Rough figures, taken from calculations and perturbed at random.

Within the approximate HSE06 + SOC approximation, the barrier height for holes going from InAs to In0.5Ga0.5As0.5625Sb0.4375 for InAs/In0.5Ga0.5As0.5625Sb0.4375 on InAs(110) takes the value -0.4 eV.
Density functional theory with approximate HSE puts the ΔE_seg (AlN bulk → interface) for Te incorporated on the N sublattice at the AlN-on-GaN(0001) interface (areal density 2.85 × 10¹⁴ cm⁻²) at -1.1 eV.
The barrier height for holes going from MoSe2 to SnO2 obtained with approximate r2SCAN+rVV10 with HSE06 band edges for a hexagonal MoSe2(0001)/tetragonal SnO2(101) heterostructure is 2.99 eV.
Evaluating the barrier height for holes going from PbTiO3 to ZnAl2O4 for a tetragonal PbTiO3(100)/cubic ZnAl2O4(100) heterostructure with approximate r2SCAN+rVV10 with HSE06 band edges gives about 1.5 eV.
Checked the approximate r²SCAN barrier height for electrons going from Si to Ge for the interface of germanium grown on (111) silicon and got 0.24 eV.
For N migration by the vacancy mechanism in GeO2 (P3121, α-quartz, on O's site, paired with a vacancy of O, charge +1) (remark: r2SCAN's barrier changed by -0.34 eV from the smaller supercell to the larger, so it may not be converged in the cell's size; In r2SCAN a form with the empty site further from the guest, or the host further rearranged, lies up to 1.4 eV below the lowest compact form; The r2SCAN search in 243 sites also met a path whose top is at only about 2.0 eV), the three-dimensional migration energy at the approximate HSE level of theory is about 2.91 eV.
The entry for the (P_Se–Ta_W) defect complex in 2H-WSe2 records the approximate HSE association energy for neutral defects (energy cost of separating the pair) as 0.13 eV.
With approximate HSE, the migration energy along [1 0 0] for In_i diffusion in ordered ferroelectric Hf0.5Zr0.5O2 (Pc, No. 7, q=+3) (remark: r2SCAN's barrier changed by +0.40 eV from the smaller supercell to the larger, so it may not be converged in the cell's size) is 2.16 eV.
We consider the (Ca_Al–Ca_Al) defect complex in sapphire (Al2O3) (remark: the host may rearrange around Ca_Al–Ca_Al(+1)), for which the approximate PBE0 transition level ε(+/0) measured from the VBM is about 1.2 eV.
Note that the approximate r2SCAN+rVV10 with HSE06 band edges barrier height for holes going from BiTeBr to GeH for a vertical GeH/BiTeBr heterostructure of monolayers (remark: unreliable, as it has next to no gap; this method failed a lab check: barrier for holes) is about -1.24 eV.
Approximate r2SCAN+rVV10 with HSE06 band edges predicts the barrier height for holes going from Mo0.5W0.5Te2 to BiOCl for a vertical BiOCl/Mo0.5W0.5Te2 heterostructure of monolayers (remark: this method failed a lab check: barrier for holes) to be 3.0 eV.
Note on the (Cl_O–Si_Zn) defect complex in B4 ZnO: minimum energy found with respect to the nearest pair for charge +3 and defect–defect distance 3.79 Å with approximate r²SCAN is -0.73 eV.
In this work, the three-dimensional migration energy for F_i diffusion in zinc-blende GaSb (F-43m, No. 216, q=-1) at the approximate HSE level is 0.96 eV.
In the case of the Os impurity in Al at T = 650 K, the grain boundary segregation energy for the lowest-energy site from approximate r²SCAN is about -0.4 eV.
Using approximate HSE, we find that the metastable transition level ε(2+/+) measured down from the CBM for V_O in α-SnO (P4/nmm, No. 129) is about 0.49 eV.
For reference, the approximate r2SCAN (VASP, on a learned potential's structure, cutoff ev: 450, grain ang: 14, mesh ang: 32, relaxed ang: 10, semicore: True) E_seg per defect for a Σ5(210) grain boundary in Rh with S in hole 1 is -1.9 eV.
For the barrier height for holes going from MgSe to Sr3V2O8 for Fm-3m MgSe(100) on R-3m Sr3V2O8(01-12), the approximate r2SCAN+rVV10 with HSE06 band edges value is 3.7 eV.
